Surrogate-model predictions

Compound & Space group & System & Functional & Binding energy (positive if they attract) (Fermi level at mid-gap) [eV] \\
\hline
monoclinic hafnium dioxide & #14 & defect pair of Y substituting for Hf and S substituting for O & surrogate HSE06 hybrid DFT & 0.21 \\